According to ML-r²SCAN shifted to the HSE06 gap, Cs4SrMg5ZnF18 in Cmmm has an optical constant n at 589 nm of 1.47.
At the ML-r²SCAN shifted to the HSE06 gap level, BeF$_{5}$Ir in No. 71 shows an optical constant n at 589 nm of 1.65.
At the ML-r²SCAN shifted to the HSE06 gap level, ClMgO$_{2}$Y in No. 12 shows an optical constant n at 589 nm of 1.81.
According to ML-r²SCAN shifted to the HSE06 gap, Au$_{2}$Cr$_{3}$O$_{12}$ in No. 60 has an optical constant n at 589 nm of 2.50.
According to ML-r²SCAN+rVV10 shifted to the HSE06 gap, N$_{8}$NbTb$_{2}$Ti$_{2}$V in No. 33 has an optical constant n at 589 nm of 3.67.
At the ML-r²SCAN+rVV10 shifted to the HSE06 gap level, As$_{2}$Rb$_{2}$Si in No. 72 shows an optical constant n at 589 nm of 2.79.
According to ML-r²SCAN shifted to the HSE06 gap, Gd$_{3}$Al$_{5}$O$_{12}$ garnet has an optical constant n at 589 nm of 1.85.
At the ML-r²SCAN+rVV10 shifted to the HSE06 gap level, In$_{7}$Li$_{3}$P$_{2}$Sb$_{6}$ in No. 119 shows an optical constant n at 589 nm of 4.14.
At the ML-r²SCAN+U shifted to the HSE06 gap level, Cu$_{13}$Fr$_{13}$O$_{30}$ in No. 1 shows an optical constant n at 589 nm of 2.18.
According to ML-r²SCAN+U shifted to the HSE06 gap, CoGdSe$_{2}$ in No. 12 has an optical constant n at 589 nm of 3.46.
According to ML-r²SCAN+rVV10 shifted to the HSE06 gap, germanium(II) selenide in No. 11 has an optical constant n at 589 nm of 4.86.
According to ML-r²SCAN shifted to the HSE06 gap, KNdTe$_{2}$ in No. 166 has an optical constant n at 589 nm of 2.82.
According to ML-r²SCAN+rVV10 shifted to the HSE06 gap, Au$_{7}$Bi$_{4}$S$_{5}$Se$_{8}$Tl$_{7}$ in No. 87 has an optical constant n at 589 nm of 4.68.
According to ML-r²SCAN shifted to the HSE06 gap, CaCd$_{2}$Se$_{3}$ in No. 9 has an optical constant n at 589 nm of 2.44.
According to ML-r²SCAN shifted to the HSE06 gap, CsK$_{3}$O$_{5}$P$_{2}$ in No. 8 has an optical constant n at 589 nm of 1.69.
At the ML-r²SCAN+U shifted to the HSE06 gap level, Ba$_{2}$Ni$_{3}$O$_{8}$ in No. 166 shows an optical constant n at 589 nm of 2.78.
According to ML-r²SCAN+rVV10 shifted to the HSE06 gap, RaHfS3 in I4/mcm has an optical constant n at 589 nm of 3.13.
At the ML-r²SCAN+rVV10 shifted to the HSE06 gap level, Ag$_{3}$AlGaLi$_{5}$S$_{7}$ in No. 82 shows an optical constant n at 589 nm of 2.29.
At the ML-r²SCAN+U+rVV10 shifted to the HSE06 gap level, C7H13CoNO9 in P-1 shows an optical constant n at 589 nm of 1.71.
At the ML-r²SCAN+rVV10 shifted to the HSE06 gap level, TlCdNCl6 in P312, No. 149 shows an optical constant n at 589 nm of 2.03.
According to ML-r²SCAN shifted to the HSE06 gap, NbNdO$_{6}$Sr$_{2}$ in No. 225 has an optical constant n at 589 nm of 2.06.
According to ML-r²SCAN shifted to the HSE06 gap, Mg4Sc8TiSi3O24 in P21 has an optical constant n at 589 nm of 1.88.
According to ML-r²SCAN+rVV10 shifted to the HSE06 gap, HgRb$_{6}$S$_{4}$ in No. 146 has an optical constant n at 589 nm of 2.04.
According to ML-r²SCAN shifted to the HSE06 gap, F$_{9}$Rh$_{2}$Sc in No. 150 has an optical constant n at 589 nm of 1.79.
According to ML-r²SCAN shifted to the HSE06 gap, Na2Li9Ag3Br8Cl6 in C2/m has an optical constant n at 589 nm of 1.82.
At the ML-r²SCAN+U shifted to the HSE06 gap level, CoCO3 in R-3c shows an optical constant n at 589 nm of 1.84.
According to ML-r²SCAN+U shifted to the HSE06 gap, RbNaUCl6 in P-31c, No. 163 has an optical constant n at 589 nm of 1.62.
According to ML-r²SCAN+rVV10 shifted to the HSE06 gap, Br$_{48}$Er$_{7}$GaNa$_{24}$ in No. 2 has an optical constant n at 589 nm of 1.81.
According to ML-r²SCAN+rVV10 shifted to the HSE06 gap, CsOSe$_{2}$V in No. 15 has an optical constant n at 589 nm of 2.70.
According to ML-r²SCAN shifted to the HSE06 gap, F$_{6}$TaTl in No. 225 has an optical constant n at 589 nm of 1.48.
According to ML-r²SCAN+U shifted to the HSE06 gap, F$_{10}$ORaSrV$_{2}$ in No. 1 has an optical constant n at 589 nm of 1.62.
According to ML-r²SCAN shifted to the HSE06 gap, Ca2NiN2 in C2/m has an optical constant n at 589 nm of 3.14.